Surrogate-model predictions for real and hypothetical materials (not calculations).

Compound & Theory & Interface energy [J/m^2] \\
\hline
Mg$_{5}$Ga$_{2}$ contact on SiGe(110) & ML-r2SCAN & 0.62 \\
Hf$_{2}$Ni contact on CdS(000$\bar{1}$) & ML-r2SCAN & -1.02 \\
BaGe$_{6}$ contact on BeTe(001) & ML-r2SCAN & -0.67 \\
RhSn contact on Si(100) & ML-r2SCAN & 0.28 \\
VZn3 on BAs(001) & ML-r2SCAN & 0.99 \\
Zr5Si3 on H-terminated diamond(001) & ML-r2SCAN & 2.10 \\
Nb3Te4 on Si(001), with segregated S & ML-r2SCAN & 0.71 \\
LaH2 on Si(001), with segregated Ag & ML-r2SCAN & 0.14 \\